| Formula | Theory | Remark | Work of separation [J/m²] |
|---|---|---|---|
| two-layer BaPbF4 slab | ML-r2SCAN+rVV10 | this method failed a lab check | 0.352 |
| two-layer Sr2CoO2I2 slab | ML-r2SCAN+rVV10 | this method failed a lab check | 0.281 |